Calculated results with some random noise added

approximate HSE06 predicts that a nearest-neighbor Zn_Si–Na_i pair in diamond cubic Si (remark: at or just beyond a band edge in HSE06) has a (1+/0) level relative to the valence band maximum of 0.06 eV.